Surrogate-model predictions

At the ML-predicted r2SCAN+rVV10 level, the NaTl-type LiGa(111)/cubic Rb2PbCl6(111) interface (remark: this method failed a lab check: work of separation) shows an interface separation energy of 2.01 J/m2.
At the ML-predicted r2SCAN+rVV10 level, the α2-Ti3Al(10-10)/perovskite YScO3(110) interface (remark: this method failed a lab check: work of separation) shows an interface separation energy of 2.53 J/m2.
At the ML-predicted r2SCAN+rVV10 level, P42/n Nb3Si(100) on P21212 Pd7Se4(100) shows an interface separation energy of 4.19 J/m2.
According to ML-predicted r2SCAN+rVV10, the fcc Ag(110)/cubic NiAl(110) interface has an interface separation energy of 2.52 J/m2.
At the ML-predicted r2SCAN+rVV10 level, I41/amd ThCl4(101) on F-43m TiPtGe(110) shows an interface separation energy of 0.91 J/m2.
According to ML-predicted r2SCAN+rVV10, Pm-3m HoRh(110) on P42/mnm IrO2(110) has an interface separation energy of 4.03 J/m2.
According to ML-predicted r2SCAN+rVV10, Fd-3m YPt2(111) on P-3m1 MgAl2C2(0001) (remark: this method failed a lab check: work of separation) has an interface separation energy of 2.56 J/m2.
According to ML-predicted r2SCAN+rVV10, the δ-Ni2Si(001)/cubic TbHg(100) interface has an interface separation energy of 3.7 J/m2.
At the ML-predicted r2SCAN+rVV10 level, Ce(001)/B-terminated aluminium diboride-structured MgB2(10−14) (remark: this method has passed no lab check, and failed one on pairs that react) shows a work of interfacial separation per unit area of 2.65 J/m2.
At the ML-predicted r2SCAN+rVV10 level, P6/mmm TaB2(10-11) on P6/mmm LaCu2(10-11) shows an interface separation energy of 2.61 J/m2.
At the ML-predicted r2SCAN+rVV10 level, the SiO2(001) (P41212)/rhombohedral UO2F2(0001) interface shows an interface separation energy of 1.23 J/m2.
According to ML-predicted r2SCAN+rVV10, P42/mnm SnO2(110) on F-43m ScPtSb(110) has an interface separation energy of 1.5 J/m2.
According to ML-predicted r2SCAN+rVV10, Pm-3m ScRh3(100) on Cmcm ScGe2(010) has an interface separation energy of 5.14 J/m2.
According to ML-predicted r2SCAN+rVV10, the hexagonal Mg(0001)/rhombohedral KLaO2(0001) interface (remark: this method failed a lab check: work of separation) has an interface separation energy of 0.25 J/m2.
At the ML-predicted r2SCAN+rVV10 level, the TiSi2(111) (Fddd)/cubic Ca(110) interface shows an interface separation energy of 2.1 J/m2.
At the ML-predicted r2SCAN+rVV10 level, P63/mmc V2AlC(0001) on Fm-3m La(100) shows an interface separation energy of 2.96 J/m2.
At the ML-predicted r2SCAN+rVV10 level, the D0a TaNi3(100)/TaN(10-10) (P-6m2) interface shows an interface separation energy of 3.13 J/m2.
At the ML-predicted r2SCAN+rVV10 level, Y(0001) on Mo-ended Mo3Si(001) (A15 structure) (remark: this method has passed no lab check, and failed one on pairs that react) shows a work of interfacial separation per unit area of 3.14 J/m2.
At the ML-predicted r2SCAN+rVV10 level, the hexagonal MgB2(10-11)/L10 NbIr(101) interface shows an interface separation energy of 3.83 J/m2.
At the ML-predicted r2SCAN+rVV10 level, P-3m1 Ag2F(01-11) on Pm-3m LaPd3(100) shows an interface separation energy of 2.33 J/m2.
At the ML-predicted r2SCAN+rVV10 level, the delafossite PtCoO2(0001)/cubic Mo3Si(111) interface shows an interface separation energy of 5.91 J/m2.
At the ML-predicted r2SCAN+rVV10 level, W(110) on PbF2(111) (fluorite structure) (remark: this method failed a lab check: a work of adhesion's change between two substrates) shows a work of interfacial separation per unit area of 1.07 J/m2.
According to ML-predicted r2SCAN+rVV10, Fd-3m TiW(111) [bcc (111)] on P6/mmm YCu5(0001) has an interface separation energy of 3.57 J/m2.
At the ML-predicted r2SCAN+rVV10 level, the TiSi2(001) (Cmcm)/cubic PbS(110) interface (remark: this method failed a lab check: work of separation) shows an interface separation energy of 0.93 J/m2.